Estimates for ideal, clean interfaces

ThRh3(110) (Pm-3m) on MgRh2O4(111) (Fd-3m)
functional: ML-predicted r2SCAN+rVV10
remark: this method failed a lab check: work of separation
work of separation (WoS): 3.5 J m-2

Pm-3m ScPt3(111) on P63/mmc Na3As(0001)
functional: ML-predicted r2SCAN+rVV10
remark: this method failed a lab check: work of separation
work of separation (WoS): 1.18 J m-2

TiSi2(010) (Fddd) on LiGa(110) (Fd-3m)
functional: ML-predicted r2SCAN+rVV10
work of separation (WoS): 1.76 J m-2

ZnGa2O4(001) with a Cr(110) overlayer
functional: ML-predicted r2SCAN+rVV10
remark: this method failed a lab check: a work of adhesion's change between two substrates
interfacial cleavage energy: 1.9 J m-2

NbN(10-10) (P-6m2) on MgGeP2(101) (I-42d)
functional: ML-predicted r2SCAN+rVV10
remark: this method failed a lab check: work of separation
work of separation (WoS): 1.18 J m-2

Fe(110) (Im-3m) on Ba4Ta2O9(0001) (P6_3/m)
functional: ML-predicted r2SCAN+rVV10
remark: this method failed a lab check: work of separation
work of separation (WoS): 0.47 J m-2

YCu5(10-10) (P6/mmm) on Mo3Si(100) (Pm-3n)
functional: ML-predicted r2SCAN+rVV10
work of separation (WoS): 3.51 J m-2

P63/mmc Pm(0001) on C2/m Pt3Si(10-1)
functional: ML-predicted r2SCAN+rVV10
work of separation (WoS): 3.76 J m-2

Ru(10-11) (P6_3/mmc) on Pd5B2(201) (C2/c)
functional: ML-predicted r2SCAN+rVV10
work of separation (WoS): 4.09 J m-2

Gd2O3(110) (Ia-3) on YScO3(100) (Pnma)
functional: ML-predicted r2SCAN+rVV10
work of separation (WoS): 1.96 J m-2

Sr3SnO(100) (Pm-3m) on GeAsSe(001) (Pnna)
functional: ML-predicted r2SCAN+rVV10
remark: this method failed a lab check: work of separation
work of separation (WoS): 1.31 J m-2

Mo2C(010) (Pbcn) on V2GaC(0001) (P6_3/mmc)
functional: ML-predicted r2SCAN+rVV10
work of separation (WoS): 5.2 J m-2

MnBi(10-10) (P6_3/mmc) on Mo2C(101) (Pbcn)
functional: ML-predicted r2SCAN+rVV10
work of separation (WoS): 2.63 J m-2

P63/mmc AuSn(0001) on Pm-3m HfRu(110)
functional: ML-predicted r2SCAN+rVV10
work of separation (WoS): 2.97 J m-2

PtS(101) (P4_2/mmc) on PbS(110) (Fm-3m)
functional: ML-predicted r2SCAN+rVV10
work of separation (WoS): 0.76 J m-2

Fm-3m Pt(110) on Fd-3m C(110)
functional: ML-predicted r2SCAN+rVV10
remark: this method failed a lab check: work of separation
work of separation (WoS): 4.45 J m-2

TaSi2(11−21) with a Pd(001) overlayer
functional: ML-predicted r2SCAN+rVV10
remark: this method has passed no lab check, and failed one on pairs that react
interfacial cleavage energy: 4.41 J m-2

Ta2C(0001) (P-3m1) on W(110) (Im-3m)
functional: ML-predicted r2SCAN+rVV10
work of separation (WoS): 6.03 J m-2

LuPd(110) (Pm-3m) on CaF2(110) (Fm-3m)
functional: ML-predicted r2SCAN+rVV10
remark: this method failed a lab check: work of separation
work of separation (WoS): 1.07 J m-2

P63/mmc Ru(10-10) on Pnnm CrB4(100)
functional: ML-predicted r2SCAN+rVV10
work of separation (WoS): 5.52 J m-2

IrO2(100) (P4_2/mnm) on RbDyS2(10-14) (R-3m)
functional: ML-predicted r2SCAN+rVV10
remark: this method failed a lab check: work of separation
work of separation (WoS): 1.54 J m-2

Co2FeSi(110) (Fm-3m) on ThS2(100) (Pnma)
functional: ML-predicted r2SCAN+rVV10
remark: this method failed a lab check: work of separation
work of separation (WoS): 1.48 J m-2

TaSb2(10-1) (C2/m) on Bi2MgO6(101) (P4_2/mnm)
functional: ML-predicted r2SCAN+rVV10
remark: this method failed a lab check: work of separation
work of separation (WoS): 2.48 J m-2

TbZn(100) (Pm-3m) on Ga2AsP(100) (P-4m2) [zincblende (110)]
functional: ML-predicted r2SCAN+rVV10
remark: this method failed a lab check: work of separation
work of separation (WoS): 2.35 J m-2